Rough figures, taken from calculations and perturbed at random

approximate HSE06 gives the B vacancy immediately neighbouring a single N vacancy in h-BN [P63/mmc] (remark: the host may rearrange around v_B–v_N(+1)) a ε(+1/0) referenced to the valence band edge of 0.27 eV.